Machine-learning estimates for real and hypothetical materials (not calculations):

1. Sr6CaSmTa8Si8 (I4mm, No. 107): ML-r2SCAN meta-GGA shear modulus 34.2 GPa
2. Cs3CoU2S6 (C2/m): ML-HSE06 hybrid DFT estimated band gap 1.30 eV
3. Mg2GeN (10-12) surface (P63/mmc, No. 194): ML-r2SCAN meta-GGA vacuum work function 3.51 eV
4. TlSnMnCl5 (C2/c, No. 15): ML-r2SCAN+U+rVV10 electron effective mass m* 1.32 m₀
5. ScNi2Ga/AlAs(110) Schottky contact: ML-r2SCAN with HSE06 band edges (remark: this method failed a lab check) Φ_Bn 0.59 eV
6. glassy SiTiOxNy (Si:Ti = 86:14, O:N = 81:19): ML-r2SCAN+rVV10 (remark: a learned potential made the glass) energy of formation from the elements -2.57 eV atom⁻¹
7. monolayer α-In2Se3 (tetrahedral In down) on Ni(111): ML-r2SCAN+rVV10 unrelaxed work of separation W_sep 1.28 J m⁻²
8. tetragonal Zr5Te4(100) on top of bixbyite Lu2O3(110): ML-r2SCAN+rVV10 with HSE06 band edges (remark: this method failed a lab check) Φ_Bn 1.47 eV
9. KRbCaThF8 (P212121, No. 19): ML-r2SCAN and HSE06 static ε_r 8.5
10. Cs3ThF7 (Cm, No. 8): ML-HSE06 hybrid DFT estimated band gap 7.77 eV
11. Cu2ZnSiTe3S (Cm, No. 8), H at an interstitial site, at the allowed chemical potentials that minimize its formation energy: ML-r2SCAN with HSE06 band edges (remark: further charges may be stable) defect formation enthalpy with the Fermi energy at midgap 1.54 eV
12. TaNi9Al2 (102) surface (P4/mmm, No. 123): an ML model of the study of adsorption in HSE06 (starting from r2SCAN+rVV10's structures) adsorption energy E_ads of H at the HSE06 level -1.06 eV
13. Lu5Si3/Si(111) Schottky contact, with segregated In: ML-r2SCAN with HSE06 band edges (remark: this method failed a lab check) Φ_Bn 0.31 eV
14. RbAgCeCl6 (P-31c, No. 163): ML-HSE06 hybrid DFT estimated band gap 2.07 eV
15. amorphous Fe55Al40Bi5 oxide: ML-r2SCAN+rVV10 (remark: a learned potential made the glass) tensile modulus 116 GPa
16. KTbS2 (R-3m, No. 166), S on the K site: ML-r2SCAN+rVV10 with HSE06 band edges (remark: further charges may be stable; 4f levels left out) E(0/-) - E_VBM 1.34 eV
17. ScH2 on H-terminated diamond(110): ML-r2SCAN meta-GGA interface energy 0.40 J m⁻²
18. Zr3In/Si(111) Schottky contact, with segregated Se: ML-r2SCAN meta-GGA interface energy -0.57 J m⁻²
19. SrMg5N4 (P63/mmc): ML-r2SCAN meta-GGA estimated band gap 1.71 eV
20. BaSrPt2O6 (Cc, No. 9): ML-r2SCAN meta-GGA static ε_r 13.2
21. MgZn3S4 (I-42m, No. 121), Cu on the Mg site, at the allowed chemical potentials that minimize its formation energy: ML-r2SCAN with HSE06 band edges (remark: further charges may be stable) defect formation enthalpy with the Fermi energy at midgap 0.12 eV
22. glassy Bi0.54Si0.46O1.73: ML-r2SCAN with HSE06's shift (remark: a learned potential made the glass; this method failed a lab check) estimated Tauc gap 3.98 eV
23. crystalline Au3Ta gate electrode on a-ZrO2: ML-r2SCAN meta-GGA (remark: a learned potential made the glass; this method failed a lab check) effective work function 4.24 eV
24. glassy Ge0.63K0.28P0.09O1.625: ML-r2SCAN with HSE06's shift (remark: a learned potential made the glass; this method failed a lab check) estimated Tauc gap 4.54 eV
25. YZr2Ta3Si9 (F222, No. 22): ML-r2SCAN meta-GGA estimated band gap 0.00 eV
26. F-43m BeTe(110) on I4/mmm Sr2ZnN2(001): ML-r2SCAN+rVV10 with HSE06 band edges hole barrier from BeTe into Sr2ZnN2 -1.59 eV
27. ZnAu2GeS4 (I-4, No. 82), 300 K: ML-r2SCAN meta-GGA lattice contribution to thermal conductivity in the isotopically pure limit 0.41 W/mK
28. Cs2La4Y2ZrSe12 (C2/m, No. 12): ML-r2SCAN+rVV10 directionally averaged lattice thermal conductivity κ_l at room temperature for a monoisotopic composition (Peierls–Boltzmann equation, r2SCAN) 1.25 W/mK
29. Y6Mg3V5Ru9Rh (P1): ML-r2SCAN meta-GGA B_0 127 GPa
30. amorphous Al37Hf36Cr15Sc12 oxide: ML-r2SCAN meta-GGA (remark: a learned potential made the glass) ε_s 14.9
31. YGa31O48 (P1), (01-1) surface: ML-r2SCAN meta-GGA surface energy σ 1.36 J m⁻²
32. WTeS (C2/m, No. 12): ML-r2SCAN+rVV10 shear modulus 27.6 GPa